formula  symmetry  theory  effective mass of electrons [m_e]
H20 N6 Si26  No. 2  ML-r²SCAN+rVV10  1.0
Bi1 Cr1 Fe2 O6  No. 146  ML-r²SCAN+U  5
Cs3Pu2H18Pb3Cl8  C222  ML-r²SCAN+rVV10  11
CsLiCu2Cl4  I222  ML-r²SCAN+rVV10  0.7
O29 Sc6 Si10  No. 5  ML-DFT-r2SCAN  15
Ga8 Gd7 O24 Tm1  No. 8  ML-DFT-r2SCAN  0.5
As4 In3 Li1 Zn1  No. 111  ML-r²SCAN, without spin-orbit coupling, over all directions  0.06
As1 Cr1 Mn4 O13 U1  No. 15  ML-r²SCAN+U  5
F6 Ga1 Tl3  No. 71  ML-r²SCAN+U  0.7
Cu1 In1 S3 Zr1  No. 11  ML-DFT-r2SCAN  0.9
C15H9NO3  No. 2  ML-r²SCAN+rVV10  6
ZnInMoTe4  Imma  ML-r²SCAN+U  0.6
Cu2 O3 Pb1  No. 59  ML-DFT-r2SCAN  1.6
SbH28PtC23O5  No. 5  ML-r²SCAN+rVV10  10
F16 Gd3 Pd1 Rb1 Sc1  No. 38  ML-DFT-r2SCAN  9
Li4GaSbO6  C2  ML-DFT-r2SCAN  0.5